GaSiS3 [P-31m], at 300 K by ML-r2SCAN+rVV10 → 50% thermal conductivity accumulation frequency 45 cm-1
Sr5Ge2P6 [Pbam], at 300 K by ML-r2SCAN meta-GGA → 50% thermal conductivity accumulation frequency 49 cm-1
CsSbSeS2 [Immm], at 300 kelvin by ML-r2SCAN+rVV10 → 50% thermal conductivity accumulation frequency 33 cm-1
RhRuBr6 [R-3], at 300 kelvin by ML-r2SCAN meta-GGA → 50% thermal conductivity accumulation frequency 37 cm-1